Estimates, from a fitted model

For each compound: ML-estimated band-gap energy [electronvolts]; ML-estimated highest phonon frequency [cm⁻¹]
NiC2(ON)2 | 3.43 2447
Zn0.6Hg0.4S | 1.88 353
Ca2SrSO6 | 5.98 1084
La2P2BrO9 | 5.96 1090
Li4Fe3MoSe4O16 | 2.42 920
MnNb4O8 | 0.55 732
Tl4V2Ag3Se14As | 0.93 342
Bi1.9Ag0.1O3 | 2.89 623
Cd0.94Mg0.06As2 | 1.07 286
SbOI | 2.27 519
LaSeBO2 | 3.34 1459
CsCd0.94Zn0.06Br3 (P6_3/mmc) | 4.04 204
Zn0.9Y0.1O | 3.25 603
Si8H6CrO4 (P-1) | 2.06 2008
Sc1.7Y0.3MnSe4 | 1.77 271
Ba3Sn0.65Y2.35Se8 | 1.89 261
CdZn4C6S6Br4N6 | 3.81 1950
Rb2GeZnTe4 | 1.21 237
YbY3NiS7 | 1.19 371
ReBr4 | 1.26 290
Ce1.76Nd0.24O3 | 2.59 495
CdSnSb2 | 0.09 190
K2LiBiBr6 | 2.67 223
Sm3B(SeO)3 | 2.00 1031